Properties predicted by machine learning for known or invented materials.

ML-DFT-r2SCAN run on a-Al2O3–crystalline IrNb interface (remark: a learned potential made the glass) finished: unrelaxed interfacial separation energy per unit area = 3.34 J/m^2
ML-DFT-r2SCAN run on a-ZrO2–Re3Sb interface (remark: a learned potential made the glass) finished: unrelaxed interfacial separation energy per unit area = 0.29 J/m^2
ML-DFT-r2SCAN run on a-HfO2–crystalline MoTiN2 interface (remark: a learned potential made the glass) finished: unrelaxed interfacial separation energy per unit area = 1.99 J/m^2
ML-DFT-r2SCAN run on a-HfO2–Al3Y interface (remark: a learned potential made the glass) finished: unrelaxed interfacial separation energy per unit area = 2.20 J/m^2
ML-DFT-r2SCAN run on a-HfSiO4–BaIr interface (remark: a learned potential made the glass) finished: unrelaxed interfacial separation energy per unit area = 1.86 J/m^2
ML-DFT-r2SCAN run on a-HfO2–crystalline CdTc interface (remark: a learned potential made the glass) finished: unrelaxed interfacial separation energy per unit area = 1.15 J/m^2
ML-DFT-r2SCAN run on a-HfO2–crystalline HfNbC2 interface (remark: a learned potential made the glass) finished: unrelaxed interfacial separation energy per unit area = 1.90 J/m^2
ML-DFT-r2SCAN run on crystalline Mo3ZrN4 on amorphous HfO2 with 2 O/nm² between them (remark: a learned potential made the glass) finished: unrelaxed interfacial separation energy per unit area = 3.65 J/m^2